Learned estimates of DFT results for known or invented materials (not first-principles results)

* magnesium mercury zinc sulfide (Mg$_{8}$Hg$_{3}$ZnS$_{12}$) (space group P1, triclinic): ML-r2SCAN+rVV10 formation energy -1.2 eV per atom